Values estimated by a neural network for real and hypothetical materials

With ML-r²SCAN with HSE06 band edges, we obtain for the Sn self-interstitial in SnMgO3 (#148) (growth conditions most conducive to defect formation) (remark: further charges may be stable) a formation energy (EF = Eg/2) of 1.47 eV.
Calculations on Be vacancy in Be7P10 (Fdd2) (in the growth that favours it most) with ML-r²SCAN with HSE06 band edges (remark: further charges may be stable) yield a formation energy (EF = Eg/2) of 1.73 eV.
With ML-r²SCAN with HSE06 band edges, we obtain for a missing O atom in TiBeO3 (#87) (growth conditions most conducive to defect formation) (remark: further charges may be stable) a formation energy (EF = Eg/2) of -0.66 eV.
Calculations on the O self-interstitial in MoLa2O6 (#19) (growth conditions most conducive to defect formation) with ML-r²SCAN with HSE06 band edges (remark: further charges may be stable) yield a formation energy (EF = Eg/2) of 1.84 eV.
Calculations on Na on the Ta site in NbTaNa2O6 (#146) with an ML model of the study of a defect (r²SCAN, against HSE06's band edges) (remark: further charges may be stable) yield a defect formation enthalpy at mid-gap EF under the growth conditions most favourable to the defect of 3.39 eV.
With an ML model of the study of a defect (r²SCAN, against HSE06's band edges, with one trapped carrier's self-interaction removed), we obtain for an Al substitutional on Si in Zn2SiO4 phase IV (remark: further charges may be stable) a defect formation enthalpy at mid-gap EF under the growth conditions most favourable to the defect of 1.51 eV.
Calculations on a Sn substitutional on Ga in Ga4BaO7 (#31) (growth conditions most conducive to defect formation) with ML-r²SCAN with HSE06 band edges (remark: further charges may be stable) yield a formation energy (EF = Eg/2) of 0.02 eV.
With ML-r²SCAN with HSE06 band edges, we obtain for H in an interstitial position in In2BaO4 (#14) (growth conditions most conducive to defect formation) (remark: further charges may be stable) a formation energy (EF = Eg/2) of -0.32 eV.
Calculations on a Mg substitutional on Be in Be3SnS4 (#215) (growth conditions most conducive to defect formation) with ML-r²SCAN+rVV10 with HSE06 band edges (remark: further charges may be stable) yield a formation energy (EF = Eg/2) of 0.27 eV.
With ML-r²SCAN with HSE06 band edges, we obtain for a Li substitutional on Sr in HfSrN2 (#166) (growth conditions most conducive to defect formation) (remark: further charges may be stable) a formation energy (EF = Eg/2) of 0.92 eV.
Calculations on H in an interstitial position in double perovskite MgLa2GeO6 with an ML model of the study of a defect (r²SCAN, against HSE06's band edges) (remark: further charges may be stable) yield a defect formation enthalpy at mid-gap EF under the growth conditions most favourable to the defect of 1.83 eV.
Calculations on a La substitutional on P in PbKBP2O8 (#9) (growth conditions most conducive to defect formation) with ML-r²SCAN+rVV10 with HSE06 band edges (remark: further charges may be stable) yield a formation energy (EF = Eg/2) of 3.15 eV.
Calculations on N on O's site in Bi2ZnZrO6 (R3) (in the growth that favours it most) with ML-r²SCAN with HSE06 band edges (remark: further charges may be stable) yield a formation energy (EF = Eg/2) of 2.77 eV.
Calculations on the P self-interstitial in ZnCa2P2 (#24) (growth conditions most conducive to defect formation) with ML-r²SCAN with HSE06 band edges (remark: further charges may be stable) yield a formation energy (EF = Eg/2) of 1.60 eV.
Calculations on Zr on La's site in La2NHCl2 (Ibam) with an ML model of the study of a defect (r²SCAN, against HSE06's band edges) (remark: further charges may be stable) yield a defect formation enthalpy at mid-gap EF under the growth conditions most favourable to the defect of 0.49 eV.
With ML-r²SCAN with HSE06 band edges, we obtain for a F substitutional on O in V2Zn2O7 (#15) (growth conditions most conducive to defect formation) (remark: further charges may be stable) a formation energy (EF = Eg/2) of -0.07 eV.